These calculated values have been blurred a little, so none is exact

Compound & Symmetry & System & Theory & Remark & Result \\
\hline
HfO2 & Pca21 & Sc_Hf-Sc_Hf complex & approximate HSE06 & the host may rearrange around Sc_Hf–Sc_Hf(+1) & transition level below conduction band (+1/0) 6.05 eV \\
α-quartz GeO2 & - & V_Ge vacancy & approximate HSE06 & v_Ge can rearrange into a lower defect & transition level below conduction band (0/-2) 2.23 eV \\
beta-Ga2O3 & C2/m & C on the O sublattice in the first coordination shell of a vacant O site & approximate HSE06 & C_O–v_O(+6) may not be converged; the host may rearrange around C_O–v_O(+4); the host may rearrange around C_O–v_O(+6) & charge transition level (+6/+4) below the conduction band minimum 2.32 eV \\
hexagonal La2O3 & P-3m1 & vacancy of O next to a vacancy of O & approximate HSE06 & - & +2/+1 level below the conduction band minimum 1.32 eV \\
monoclinic ZrO2 & - & Cl at a site normally held by O in the first coordination shell of Ca at a site normally held by Zr & approximate HSE06 & the host may rearrange around Ca_Zr–Cl_O(+3); Ca_Zr–Cl_O(+3) may not be converged; the host may rearrange around Ca_Zr–Cl_O(+2); a lower state of Ca_Zr–Cl_O(+2) may be missing & +3/+2 transition level relative to the CBM (downward) 4.47 eV \\
wurtzite GaN & - & interstitial N atom adjacent to a single P atom replacing N & approximate HSE06 & - & transition level below conduction band (+1/0) 1.38 eV \\
diamond cubic Si & - & B on Si's site next to interstitial Fe & approximate HSE06 & - & distance of the +1/0 level below the conduction band 1.46 eV \\